These calculated values have been blurred a little, so none is exact.

Next is the fluorine–magnesium complex (F_O–Mg_Al) in rhombohedral AlLaO3 (R-3c), where approximate HSE06 hybrid DFT puts the E_bind for EF at the VBM (positive if bound) at about -0.10 eV.
What does approximate HSE06 hybrid DFT give for the E_bind for Ti_Hf²⁻ + H_i¹⁻ ⇌ (Ti_Hf–H_i)³⁻ (positive if bound) of the titanium–hydrogen complex (Ti_Hf–H_i) in tetragonal HfSiO4 (I41/amd)? about -0.95 eV.
With exchange and correlation described by approximate r2SCAN meta-GGA, the metastable (0/1+) donor level above the valence band for the boron–boron complex (B_Be–B_Be) in alpha-BeO is about 4.4 eV.
With approximate r2SCAN meta-GGA, the ΔE relative to the closest pair (lowest found, q = 0, d = 4.57 Å) for the copper–fluorine complex (Cu_Zn–F_O) in zincite (ZnO) is about 0.73 eV.
According to approximate HSE06 hybrid DFT, the (0/1+) donor level above the valence band for the aluminum–tantalum complex (Al_Hf–Ta_Hf) in baddeleyite-type HfO2 equals 0.80 eV.
Turning to C on O's site next to Sr on Hf's site in monoclinic HfO2 (P21/c) (remark: the host may rearrange around Sr_Hf(0)), the approximate HSE06 hybrid DFT E_bind for neutral defects (positive if bound) amounts to 5.1 eV.
If approximate r²SCAN+rVV10 with HSE06 band edges is used for PtSeTe on PtSeS (remark: this method failed a lab check: barrier for holes), the resulting valence band offset ΔEv (positive if lower in the top layer) is -1.87 eV.
[approximate r²SCAN with HSE06 band edges] The Schottky barrier to the conduction band for MoN on O-terminated diamond(111) (remark: this method failed its lab check) is 2.79 eV.
The approximate r²SCAN+rVV10 with HSE06 band edges number for the conduction band offset ΔEc (positive if lower in the bottom layer) of 1L-WSeS/1L-MoxW1−xSe2 (x = 0.75) is -0.66 eV.
In the approximate r²SCAN+rVV10 with HSE06 band edges description of SrAu2O4(110) [I41/a] covered by Ga2AsP(100) [P-4m2] [zincblende (110)], the valence band offset ΔEv (positive if lower in the substrate) is about 1.56 eV.
The approximate r²SCAN+rVV10 functional places the work of separation for IrO2(110) [P42/mnm]/CuPN2(101) [I-42d] (remark: this method failed a lab check: work of separation) at 1.79 J/m2.
For Bi on Ge's site next to Si on Ge's site in diamond-cubic Ge (Fd-3m), the ΔE relative to the closest pair (lowest found, q = +1, d = 5.68 Å) at the approximate r2SCAN meta-GGA level of theory is -0.07 eV.
[approximate HSE06 hybrid DFT] The partition energy ΔE_part (Si0.5Ge0.5 − Si) for Sn incorporated on Ge or Si sites at the boundary between the Si0.5Ge0.5 layer and the underlying Si(001) (1.69×10¹⁴ atoms/cm²) (remark: the alloy is an ordered stand-in) is about 0.0 eV.
Turning to the iron–vacancy pair moving on the yttrium sublattice in rhombohedral YOF (R-3m, q = -3, unpaired electrons: 5), the approximate HSE06 hybrid DFT E_mig within the (0 0 1) plane amounts to 2.84 eV.
Approximate r²SCAN+rVV10 with HSE06 band edges | 1L-SnSe2/1L-HfS3 | conduction band offset ΔEc (positive if lower in the bottom layer) | -0.67 eV
Approximate r2SCAN meta-GGA puts the three-dimensional migration energy for interstitial tungsten diffusion in anatase TiO2 (I41/amd, q = +6) (remark: In r2SCAN a form with the displaced host atom further from the guest, or the host further rearranged, lies up to 0.5 eV below the lowest compact form) at 2.17 eV.
Estimated segregation energy E_seg from the bulk for the Sb-for-Si substitution at plane 4, site 1 (4-fold coordinated by Si) in a-Ni0.50Si0.50-on-Si contact sample 1 (approximate r²SCAN (VASP, relaxed)): about -0.42 eV.
